YSb on BP(110)
functional: ML-r²SCAN
specific interfacial energy: 1.5 J/m2

Ag<sub>2</sub>InZr (space group Fm-3m, No. 225)
functional: ML-r²SCAN
shear modulus G: 31 GPa